# A fitted model's guesses

1. CuCr3TeS4 [Pna21]: ML-r²SCAN calculated density 4.67 g/cm^3
2. Fm-3m DyH2(111) on Pmc21 AlInN2(010) [wurtzite (10-10)]: ML-r2SCAN+rVV10 minimum atom–atom distance between film and substrate 2.01 Å
3. K$_{8}$La$_{3}$Sb$_{5}$P$_{2}$Rh$_{3}$Au$_{7}$ [F-43m]: ML-r2SCAN + spin-orbit coupling magnitude of the valence-band spin splitting 1.42 meV
4. Sc$_{21}$FeIr$_{15}$Pd$_{3}$ [P2$_{1}$/m]: ML-r²SCAN electron spin polarisation at ε$_{F}$ 7 %